# Neural-network predictions

When K₂AlB₅O₁₀·4H₂O (C222₁) is calculated with ML-r2SCAN meta-GGA, the predicted bandgap energy is 5.84 eV.